formula  space group  system  method  remark  result
SnAlO4  P21/c  (010) surface  ML-r2SCAN+rVV10  -  surface energy 1.38 J/m²
4H-SiC(0001)–Ca5Si3 interface  -  -  ML-r2SCAN with HSE06 band edges  this method failed a lab check  electron barrier 1.10 eV